Estimates from a network trained on simulations for known or invented materials (not calculations):

We ran ML-r2SCAN on RbSrLaO3 [P-1, No. 2] and found that its high-frequency dielectric constant ε∞ (r2SCAN) is 3.4.
We ran ML-HSE06 on interstitial oxygen (O_i) in MnCrO3 [P-1, No. 2] (remark: further charges may be stable) and found that its ε(+1/0) − Ev is 0.5 eV.
We ran ML-RPBE on the V2Fe3Si (10-12) surface [P63/mmc, No. 194] and found that its DFT (RPBE) adsorption energy for O* is -1.8 eV.
We ran ML-r²SCAN+rVV10 on CuAu(101) on top of CaMoO4(001) (remark: this method failed a lab check) and found that its reversible work per unit area to separate the interface into two free surfaces is 0.5 J/m².
When tetragonal BaO2(001) contacted by hexagonal close-packed Lu(0001) is calculated with ML-r²SCAN+rVV10 with HSE06 band edges (remark: this method failed a lab check), the n-type Schottky barrier is 1.2 eV.
We ran ML-r2SCAN on Zn2TiNbO5N [P-1] and found that its bulk elastic modulus is 163 GPa.
When HoHO2 [P63/mmc, No. 194] is calculated with ML-HSE06 (remark: 4f levels left out), the predicted band gap is 5.7 eV.
We ran ML-r2SCAN on CuSeO4 [R-3, No. 148] and found that its isotopically pure average lattice thermal conductivity at 300 K (r2SCAN, BTE) is 2.5 W m⁻¹ K⁻¹.
We ran ML-r2SCAN on SmMgCd [Pnma, No. 62] and found that its bulk resistivity at room temperature is 54 micro-ohm cm.
We ran ML-r2SCAN on a-Al2O3 covered by Ca (remark: a learned potential made the glass) and found that its unrelaxed W_sep is 2.8 J/m².
When 1L phosphorene/NiAl(110) is calculated with ML-r²SCAN+rVV10 with HSE06 band edges (remark: this method failed a lab check), the n-type Schottky barrier is 0.5 eV.
We ran ML-r²SCAN with HSE06 band edges on ScRu on Si(111) (remark: this method failed a lab check) and found that its n-type Schottky barrier is 0.3 eV.
When the fcc Cu (110) surface is calculated with ML-r2SCAN, the specific surface energy is 1.8 J/m².
When InAs4Pd7Au4 [P21/m, No. 11] is calculated with ML-r2SCAN, the shear modulus μ is 26 GPa.
We ran ML-r²SCAN+rVV10 on Bi2CdS4 [C2/m] and found that its bulk elastic modulus is 40 GPa.
When Li4ZrTiN4 [P-3m1] is calculated with ML-r2SCAN, the predicted band gap is 1.3 eV.
We ran ML-r²SCAN+rVV10 on the CrCuP2S6 homobilayer (remark: this method failed a lab check) and found that its energy per unit area required to separate the layers is 0.27 J/m².
We ran ML-r²SCAN+rVV10 on W7MoSe16 [P-6m2, No. 187] (remark: without LO-TO splitting) and found that its maximum zone-center phonon frequency (no LO-TO splitting) is 342 cm-1.
When Ca8MgCdS10 [R3] is calculated with ML-r²SCAN, quasi-harmonic to first order, the average linear CTE at 300 K (r2SCAN) is 15 ×10⁻⁶ K⁻¹.
When Mg2Ti3S8 [Pnnm] is calculated with ML-r2SCAN, the predicted band gap is 0.7 eV.
When VPt2Au [P4/mmm] is calculated with ML-r2SCAN, the shear modulus μ is 73 GPa.
We ran ML-r²SCAN+rVV10 on hexagonal PdTe(10-10)/tetragonal MnGa(001) (remark: this method failed a lab check) and found that its work per unit area to separate the interface into two free surfaces is 2.4 J/m².
We ran an ML model of a learned potential on amorphous Sr48Si47Ti5 oxynitride with 17% N and found that its density is 3.7 g cm⁻³.
We ran ML-r2SCAN on an amorphous SiO2/HfO2 gate stack with 50% Mg–50% Ti oxide dipole layer (remark: a learned potential made the glass; this method failed a lab check; the HfO2 is largely crystalline) and found that its Vth shift is -0.18 V.
We ran ML-r²SCAN with HSE06's shift on non-crystalline Hf24.7Te6.4Al2.7O66.2 (remark: a learned potential made the glass; this method failed a lab check) and found that its predicted optical band gap Eg from the Tauc plot is 4.3 eV.
When Y2W3O12 [Pbcn, No. 60] is calculated with ML-r²SCAN+U, the predicted band gap is 5.3 eV.
We ran ML-r²SCAN+rVV10 on Ca2YBi6Pt6 [Amm2, No. 38] and found that its shear modulus μ is 22 GPa.
We ran ML-vdW-DF-cx on Nd2SbCl3 [P-1, No. 2] (remark: 4f levels left out) and found that its predicted band gap is 0.5 eV.
When a dilute Si solute in P [Cmce] is calculated with ML-r²SCAN+rVV10, the dissolution energy from the elemental solute is 0.7 eV.
We ran ML-HSE06 with spin–orbit coupling on CdTe/CdS0.125Te0.875 on In0.75Al0.25Sb(110) (remark: this method failed a lab check) and found that its valence band offset (first layer relative to the second layer) is 0.1 eV.
We ran ML-r²SCAN with hybrid band edges on a-ZrCaO3 on top of 4H-SiC (remark: a learned potential made the glass; this method failed a lab check) and found that its conduction band discontinuity (insulator relative to the semiconductor) is 0.1 eV.
We ran ML-r²SCAN+rVV10 on a dilute Ti solute in Sb [R-3m] and found that its dissolution energy from the elemental solute is 0.7 eV.